Surrogate-model predictions

At the ML-r2SCAN with HSE06 band edges level, TaPt2 on top of Ga2AsSb(001) (remark: this method failed a lab check) shows a ΦBn of 0.15 eV. According to ML-r2SCAN with HSE06 band edges, TaGe2 on top of O-terminated diamond(001) (remark: this method failed a lab check) has a ΦBn of 3.30 eV. At the ML-r2SCAN with HSE06 band edges level, Ni3Si on top of GaSb(001) (remark: this method failed a lab check) shows a ΦBn of 0.41 eV. According to ML-r2SCAN with HSE06 band edges, LaNi3 on top of Ge(001) (remark: this method failed a lab check) has a ΦBn of 0.31 eV. At the ML-r2SCAN with HSE06 band edges level, NbAl3 on top of AlN(10-10) (remark: this method failed a lab check) shows a ΦBn of 2.50 eV. At the ML-r2SCAN with HSE06 band edges level, Mo3P on top of AlGaN2(0001) (remark: this method failed a lab check) shows a ΦBn of 1.53 eV. According to ML-r2SCAN with HSE06 band edges, Sc3RuC4 on ZnO(000-1) (remark: this method failed a lab check) has a ΦBn of -0.10 eV. According to ML-r2SCAN with HSE06 band edges, VRh3 on top of GaP(110) (remark: this method failed a lab check) has a ΦBn of 1.24 eV. At the ML-r2SCAN with HSE06 band edges level, RhSi on AlGaN2(000-1) (remark: this method failed a lab check) shows a ΦBn of 1.53 eV. According to ML-r2SCAN with HSE06 band edges, Cu2As on top of CdS(0001) (remark: this method failed a lab check) has a ΦBn of 0.33 eV. According to ML-r2SCAN with HSE06 band edges, LaC2 on top of 3C-SiC(001) (remark: this method failed a lab check) has a ΦBn of 0.47 eV. According to ML-r2SCAN with HSE06 band edges, WRh3 on top of Si(001) (remark: this method failed a lab check) has a ΦBn of 0.61 eV. At the ML-r2SCAN with HSE06 band edges level, YGe on top of GaN(10-10) (remark: this method failed a lab check) shows a ΦBn of 0.99 eV. According to ML-r2SCAN with HSE06 band edges, TaRu on top of O-terminated diamond(111) (remark: this method failed a lab check) has a ΦBn of 3.37 eV. According to ML-r2SCAN with HSE06 band edges, WP2 on top of AlGaAs2(001) (remark: this method failed a lab check) has a ΦBn of 0.94 eV. At the ML-r2SCAN with HSE06 band edges level, Ti2AlN on top of BAs(001) (remark: this method failed a lab check) shows a ΦBn of 1.07 eV. According to ML-r2SCAN with HSE06 band edges, YIr2 on top of Ga2AsSb(001) (remark: this method failed a lab check) has a ΦBn of -0.07 eV. At the ML-r2SCAN with HSE06 band edges level, Sc3In on top of ZnS(110) (remark: this method failed a lab check) shows a ΦBn of 0.86 eV. At the ML-r2SCAN with HSE06 band edges level, Hf5Ge3 on top of CdSe(0001) (remark: this method failed a lab check) shows a ΦBn of -0.56 eV. At the ML-r2SCAN with HSE06 band edges level, ZrOs on top of InAlP2(110) (remark: this method failed a lab check) shows a ΦBn of 0.90 eV. At the ML-r2SCAN with HSE06 band edges level, TiIr on top of Cd2SeTe(110) (remark: this method failed a lab check) shows a ΦBn of -0.24 eV. At the ML-r2SCAN with HSE06 band edges level, PtSn2 on top of 3C-SiC(110) (remark: this method failed a lab check) shows a ΦBn of 0.65 eV. According to ML-r2SCAN with HSE06 band edges, PtSn4 on top of GaAs(001) (remark: this method failed a lab check) has a ΦBn of 0.70 eV. At the ML-r2SCAN with HSE06 band edges level, Ta2Ni on top of Si(001), with segregated Ge (remark: this method failed a lab check) shows a ΦBn of 0.48 eV. According to ML-r2SCAN with HSE06 band edges, HfNi2Si2 on Ge(110) (remark: this method failed a lab check) has a ΦBn of 0.55 eV. At the ML-r2SCAN with HSE06 band edges level, Ca5Au2 on 6H-SiC(000-1) (remark: this method failed a lab check) shows a ΦBn of 1.94 eV. At the ML-r2SCAN with HSE06 band edges level, ZrW2 on top of Si(110), with segregated Er (remark: this method failed a lab check; 4f levels left out) shows a ΦBn of 0.31 eV. According to ML-r2SCAN with HSE06 band edges, Re2P on O-terminated diamond(111) (remark: this method failed a lab check) has a ΦBn of 3.41 eV. According to ML-r2SCAN with HSE06 band edges, MoN on top of c-BN(110) (remark: this method failed a lab check) has a ΦBn of 3.91 eV. At the ML-r2SCAN with HSE06 band edges level, V3Sb on top of Ge(001) (remark: this method failed a lab check) shows a ΦBn of 0.59 eV. At the ML-r2SCAN with HSE06 band edges level, YAu on top of GaSb(001) (remark: this method failed a lab check) shows a ΦBn of 0.10 eV. At the ML-r2SCAN with HSE06 band edges level, ZrRh3 on top of α-Ga2O3(0001) (remark: this method failed a lab check) shows a ΦBn of 0.53 eV.